Estimated by a model fitted to DFT

Zn(0001) on Al2SiO5(001) (andalusite structure); surrogate r²SCAN+rVV10 (remark: this method failed a lab check: a work of adhesion's change between two substrates); work of separation W_sep 0.55 J m⁻²
Fd-3m LaNi2(110) on I-42d CuGaS2(110); surrogate r²SCAN+rVV10 (remark: this method failed a lab check: work of separation); work of separation W_sep 2.08 J m⁻²
orthorhombic NiGe(101)/M-GdNbO4(22-1) junction; surrogate r²SCAN+rVV10 (remark: this method failed a lab check: work of separation); work of separation W_sep 1.24 J m⁻²
orthorhombic YGe(001)/α-GaGeTe(0001) junction; surrogate r²SCAN+rVV10 (remark: this method failed a lab check: work of separation); work of separation W_sep 0.56 J m⁻²
Fm-3m LaH2(111) on Pnma YF3(101); surrogate r²SCAN+rVV10 (remark: this method failed a lab check: work of separation); work of separation W_sep 0.86 J m⁻²
Pm-3n V3Sn(100) on P63/mmc Ti2GaN(0001); surrogate r²SCAN+rVV10; work of separation W_sep 4.06 J m⁻²
cubic Laves phase NdMg2(110)/cubic Cs2PbCl6(110) junction; surrogate r²SCAN+rVV10 (remark: this method failed a lab check: work of separation); work of separation W_sep 2.18 J m⁻²
P4/mmm K2PtCl4(100) on F-43m CdS(111)A; surrogate r²SCAN+rVV10; work of separation W_sep 0.3 J m⁻²
monoclinic Ni3Sn4(001)/B1 TbTe(100) junction; surrogate r²SCAN+rVV10; work of separation W_sep 1.24 J m⁻²
cubic MgPd(100)/hexagonal CuScO2(10-10) junction; surrogate r²SCAN+rVV10 (remark: this method failed a lab check: work of separation); work of separation W_sep 1.27 J m⁻²
I4/mcm Ni2B(110) on F-43m BeSe(110); surrogate r²SCAN+rVV10 (remark: this method failed a lab check: work of separation); work of separation W_sep 1.67 J m⁻²
D8m W5Si3(100)/orthorhombic LiC(101) junction; surrogate r²SCAN+rVV10 (remark: this method failed a lab check: work of separation); work of separation W_sep 1.46 J m⁻²
Pm-3m MgAu(110) on I4/mcm Mo5Si3(110); surrogate r²SCAN+rVV10; work of separation W_sep 2.56 J m⁻²
tetragonal ScVO4(100)/tetragonal NiF2(110) junction; surrogate r²SCAN+rVV10; work of separation W_sep 1.05 J m⁻²
I41/amd ThSiO4(100) on P42/nmc ZrO2(101); surrogate r²SCAN+rVV10; work of separation W_sep 1.8 J m⁻²
cubic Mg2Ge(110)/monoclinic As2Se3(010) junction; surrogate r²SCAN+rVV10; work of separation W_sep 0.79 J m⁻²
tetragonal InGaSb2(001) [zincblende (100)]/cubic BaS(100) junction; surrogate r²SCAN+rVV10; work of separation W_sep 0.69 J m⁻²
cubic VN(100)/anti-ThCr2Si2-type Gd2BiO2(103) junction; surrogate r²SCAN+rVV10; work of separation W_sep 1.49 J m⁻²
hexagonal Cr2AlC(0001)/orthorhombic OsP2(010) junction; surrogate r²SCAN+rVV10 (remark: this method failed a lab check: work of separation); work of separation W_sep 5.12 J m⁻²
CsCl-type TbMg(111)/tetragonal Ba4Sb2O(101) junction; surrogate r²SCAN+rVV10 (remark: this method failed a lab check: work of separation); work of separation W_sep 1.18 J m⁻²
P-62m Pd2Si(0001) on Pnnm RuAs2(001); surrogate r²SCAN+rVV10 (remark: this method failed a lab check: work of separation); work of separation W_sep 2.55 J m⁻²
Fm-3m CaS(100) on P-3m1 Pr2O3(0001); surrogate r²SCAN+rVV10; work of separation W_sep 0.74 J m⁻²
tetragonal CoGa3(001)/C49 HfGe2(010) junction; surrogate r²SCAN+rVV10; work of separation W_sep 2.84 J m⁻²
cubic Sc3InN(100)/trigonal Ti2O(0001) junction; surrogate r²SCAN+rVV10; work of separation W_sep 3.09 J m⁻²
face-centered cubic Ac(111)/full-Heusler Co2MnAl(100) junction; surrogate r²SCAN+rVV10; work of separation W_sep 2.94 J m⁻²
spinel ZnRh2O4(110)/cubic CsBr(110) junction; surrogate r²SCAN+rVV10; work of separation W_sep 1.12 J m⁻²
NaCl-type KI(110)/orthorhombic LaLuO3(100) junction; surrogate r²SCAN+rVV10; work of separation W_sep 0.46 J m⁻²
Pnma SrHfO3(010) on R-3 CaSnO3(01-12); surrogate r²SCAN+rVV10; work of separation W_sep 2.67 J m⁻²
TaN(11-20) [P-62m]/orthorhombic Te2SO7(010) junction; surrogate r²SCAN+rVV10 (remark: this method failed a lab check: work of separation); work of separation W_sep 0.4 J m⁻²
NaCl-type InTe(110)/cubic RbBr(100) junction; surrogate r²SCAN+rVV10 (remark: this method failed a lab check: work of separation); work of separation W_sep 0.22 J m⁻²
TiO2(101) [I41/amd]/triclinic CaGe2O5(10-1) junction; surrogate r²SCAN+rVV10; work of separation W_sep 1.46 J m⁻²
hexagonal MnSb(10-11)/γ-Ni(100) junction; surrogate r²SCAN+rVV10; work of separation W_sep 3.18 J m⁻²